Surrogate-model predictions

According to surrogate HSE06, the In(Ga)–Na(i) pair in wurtzite GaN has a binding energy (positive if they attract) (In_Ga(0) + Na_i(+1) → In_Ga–Na_i(+1)) of 0.07 eV. According to ML-estimated HSE06, Sc on Si's site next to Se on C's site in 4H-SiC in P63mc (remark: shallow levels aren't counted) has a transition level above valence band (+1/0) of 2.96 eV. According to ML-predicted HSE06, the Y(Hf)–Be(i) pair in HfO2 in Pca2_1 has a binding energy (positive if they attract) (Y_Hf(-1) + Be_i(+2) → Y_Hf–Be_i(+1)) of 0.5 eV. According to ML-estimated HSE06, the complex formed by hafnium at the gallium position and a vanadium interstitial defect in monoclinic Ga2O3 has a binding energy (positive if they attract) (Hf_Ga(+1) + vanadium_i(0) → Hf_Ga–vanadium_i(+1)) of 0.13 eV. At the ML-HSE06 level, Zn on Mg's site next to interstitial vanadium (V, which isn't a vacancy) in MgO in Fm-3m shows a binding energy (positive if they attract) (Zn_Mg(0) + vanadium_i(+2) → Zn_Mg–vanadium_i(+2)) of 0.44 eV. According to surrogate HSE06, the F(O)–Si(Hf) pair in ordered Hf0.5Zr0.5O2 in Pc (chemically ordered alloy) (remark: shallow levels aren't counted) has a transition level above valence band (+1/-1) of 4.86 eV. At the estimated HSE06 level, the Li(Al)–Zr(Al) pair in theta-Al2O3 shows a binding energy (positive if they attract) (Li_Al(+1) + Zr_Al(+1) → Li_Al–Zr_Al(+2)) of -0.13 eV. According to ML-HSE06, Al on Si's site next to interstitial C in alpha-quartz SiO2 in P3221 has a binding energy (positive if they attract) (Fermi level at mid-gap) of 1.21 eV.